Surrogate-model predictions

{"compound": "Si2N2O", "space_group": "Cmc21", "system": "Mg on Si's site next to Ti on Si's site", "method": "ML-estimated hybrid DFT (HSE06)", "pair binding energy for (Mg_Si-Ti_Si)⁻² from Mg_Si⁻² + Ti_Si⁰ (isolated defects minus complex) [eV]": 0.34}
{"compound": "Cu2O", "space_group": "Pn-3m", "system": "Y on Cu's site next to interstitial F", "method": "ML-estimated hybrid DFT (HSE06)", "pair binding energy for (Y_Cu-Fᵢ)⁺¹ from Y_Cu⁺² + Fᵢ⁻¹ (isolated defects minus complex) [eV]": 1.55}
{"compound": "θ-Al₂O₃", "system": "complex formed by the Ni interstitial and an Al monovacancy", "method": "surrogate hybrid DFT (HSE06)", "pair binding energy for (V_Al-Niᵢ)⁺² from V_Al⁰ + Niᵢ⁺² (isolated defects minus complex) [eV]": 3.5}
{"compound": "rutile GeO2", "space_group": "P42/mnm", "system": "Si on Ge's site next to W on Ge's site", "method": "estimated hybrid DFT (HSE06)", "pair binding energy for (Si_Ge-W_Ge)⁺¹ from Si_Ge⁰ + W_Ge⁺¹ (isolated defects minus complex) [eV]": 0.09}